{"formula": "BAs", "sg": "F-43m", "case": "As vacancy", "xc": "ML-DD-RSH-CAM", "remark": "further charges may be stable", "transition level above valence band (0/-1) [eV]": 0.9}
{"formula": "Ag2BeSiSe4", "sg": "I-42m", "case": "Si-on-Be antisite defect", "xc": "ML-HSE06", "remark": "further charges may be stable", "transition level above valence band (0/-1) [eV]": 1.6}
{"formula": "Ta2V4O9", "sg": "C2/c", "case": "V vacancy", "xc": "ML-HSE06", "remark": "further charges may be stable", "transition level above valence band (0/-1) [eV]": 0.8}
{"formula": "BaSe3", "sg": "P-421m", "case": "Pt at the Se position", "xc": "ML-r2SCAN+rVV10 with HSE06 band edges", "remark": "further charges may be stable", "transition level above valence band (0/-1) [eV]": 1.3}